amorphous silicon lanthanum aluminum oxide (Si0.57La0.29Al0.14O1.785)
functional: ML-r2SCAN+rVV10
remark: a learned potential made the glass
formation energy: -3.27 eV/atom

AlGaAs2 (110)/PdGe interface
functional: ML-DFT-r2SCAN
interface energy: 0.83 J/m²